Estimated by a model fitted to DFT

With ML-r²SCAN, we obtain for As migration by the interstitial mechanism in GaP in F-43m (zinc-blende, charge +1) a migration barrier of 0.61 eV.
With surrogate HSE, we obtain for diffusion of the Re_C-V_C complex in diamond-cubic C in Fd3̄m (charge state +2) a migration barrier of 8.03 eV.